Estimated by a model fitted to DFT

[ML-predicted r²SCAN+rVV10] P6/mmm VB2(10-11) on Fm-3m Rb2O(111) (remark: this method failed a lab check: work of separation): work of interfacial separation = 0.6 J m-2
[ML-predicted r²SCAN+rVV10] RhTe(10-11) (P6_3/mmc) grown on Ag3Sn(100) (Pmmn): work of interfacial separation = 1.7 J m-2